Estimates, from a fitted model

For each compound: ML-estimated thermal conductivity κ [W/(cm K)]; ML-estimated volume per atom [Å³]; ML-estimated bulk modulus [GPa]
Tl6Ga3SbS10 0.00430 26.3 25
Na2TiTe3 0.0065 28.8 22
Sr3B12S2O23F8 0.0211 11.50 48
CrV3SrSiO11 0.0237 12.88 90
Pd7In6Ca 0.336 18.44 110
SrLu2Te4 0.0122 32.9 43
Cd2Sb2Te7 0.0053 31.6 31
Cs3Bi1.3Sb0.7Cl9 (P321) 0.00291 33.7 14